Rough figures, taken from calculations and perturbed at random.

If you need the [0 1 0] migration barrier for Pt_i migration in β-gallium oxide (q=0), approximate DFT-HSE06 gives 0.94 eV.
According to approximate DFT-r2SCAN, the interface segregation energy E_seg with respect to bulk Ge for Se in place of Ge at the interface of GaAs on Ge(001) (1.55×10¹⁴ per cm²) equals -0.3 eV.
When O on N's site next to a vacancy of Si in Si2N2O (Cmc21) (remark: O_N–v_Si can rearrange into a lower defect; v_Si can rearrange into a lower defect) is treated with approximate DFT-HSE06, the binding energy Eb for neutral defects (energy cost of separating the pair) is 4.7 eV.
Approximate DFT-r2SCAN puts the E_rel (As site, GaAs atomic layer 2, main interface site = 0) for interfacial As-site Bi in the Al0.25Ga0.75As/GaAs(001) heterostructure (1.56×10¹⁴ per cm²) at about -0.02 eV.
Based on approximate HSE06 with spin–orbit coupling, the VBM of In0.5625Al0.4375As relative to In0.25Al0.75As0.75Sb0.25 for the InxAl1−xAs (x = 0.5625)/In0.25Al0.75As0.75Sb0.25 interface, strained to InP (001) is estimated at -0.19 eV.
Based on approximate DFT-r2SCAN, the migration barrier in the (0 0 1) plane for vacancy-mediated Y diffusion on the Ga sublattice in gallium nitride (q=-3) is estimated at 2.54 eV.
Note that the approximate HSE06 with spin–orbit coupling VBM of In0.0625Al0.375Ga0.5625P relative to Al0.625Ga0.375As0.75P0.25 for the In0.0625Al0.375Ga0.5625P/Al0.625Ga0.375As0.75P0.25 interface, strained to GaAs (001) is -0.01 eV.
Property: relative energy of the most stable configuration found at 4.56 Å separation (q = -2, closest pair set to zero); system: the Al_Zr-Sc_Zr associate in monoclinic zirconia (P2_1/c); approximate DFT-r2SCAN value: 0.1 eV.
Within the approximate DFT-r2SCAN approximation, the relative energy of the most stable configuration found at 3.83 Å separation (q = +2, closest pair set to zero) for the F_O-Ge_In associate in bixbyite indium oxide (Ia-3) takes the value about 0.3 eV.
